# Learned estimates of DFT results for real and hypothetical materials

ML-DFT (r2SCAN) predicts that Au7In2Ga2 (C2/m) has a real dielectric function ε1(633 nm) of -20.4. ML-DFT (r2SCAN) predicts that Ba5Sr2LaGa2Pt7 (P4/mmm) has a real dielectric function ε1(633 nm) of 1.0. ML-DFT (r2SCAN) predicts that CuGa5 (I4/mcm) has a real dielectric function ε1(633 nm) of -37.1. ML-DFT (r2SCAN) gives LaF4Sn6 (P222) a real dielectric function ε1(633 nm) of 2.8. ML-DFT (r2SCAN) predicts that CaLa7ErCd7Ga8 (Cm) has a real dielectric function ε1(633 nm) of -2.5. ML-DFT (r2SCAN) predicts that YFeGe2 (P2_1/m) has a real dielectric function ε1(633 nm) of 4.2. ML-r2SCAN+rVV10 gives ScMn3As2RhAu6 (Pm) a real dielectric function ε1(633 nm) of 1.7. ML-DFT (r2SCAN) predicts that Sm2Ir2Cu (Immm) has a real dielectric function ε1(633 nm) of 2.3. ML-DFT (r2SCAN) predicts that Y2Sn3Ag2 (C2/m) has a real dielectric function ε1(633 nm) of -1.4. ML-DFT (r2SCAN) predicts that Ta4TiC4 (I4/m) has a real dielectric function ε1(633 nm) of 1.6. ML-DFT (r2SCAN) predicts that Ni6Rh2Zn (C2/m) has a real dielectric function ε1(633 nm) of -13.9. ML-DFT (r2SCAN) predicts that Er6Ge17PdRh10 (Ibam) has a real dielectric function ε1(633 nm) of 5.7. ML-DFT (r2SCAN) predicts that Dy2B4C (Immm) has a real dielectric function ε1(633 nm) of 0.6. ML-DFT (r2SCAN) predicts that Pr2CuB2Au (P6_3/mmc) has a real dielectric function ε1(633 nm) of -2.6. ML-DFT (r2SCAN) predicts that La2Nb3Rh4 (P2_1/c) has a real dielectric function ε1(633 nm) of 1.7. ML-DFT (r2SCAN) predicts that Sc2MgPd2 (P4/mbm) has a real dielectric function ε1(633 nm) of -6.4. ML-DFT (r2SCAN) predicts that Mn2Ag6GeRu3 (P63/mcm) has a real dielectric function ε1(633 nm) of -4.3. ML-DFT (r2SCAN) gives Y3HfCo4 (R-3m) a real dielectric function ε1(633 nm) of 7.5. ML-r2SCAN+U predicts that Cd3Co4O12 (Im-3) has a real dielectric function ε1(633 nm) of 7.8. ML-DFT (r2SCAN) gives CaLa2Ag2Al7 (R-3m) a real dielectric function ε1(633 nm) of -4.2. ML-DFT (r2SCAN) gives LaRu2Ga2 (I4/mmm) a real dielectric function ε1(633 nm) of -1.2. ML-DFT (r2SCAN) predicts that La6NiGa (Pm-3) has a real dielectric function ε1(633 nm) of -13.1. ML-DFT (r2SCAN) predicts that HfVMn2 (I4/mmm) has a real dielectric function ε1(633 nm) of 3.7. ML-DFT (r2SCAN) gives La8DyGa12Co10Ni3 (Pmmn) a real dielectric function ε1(633 nm) of -0.5.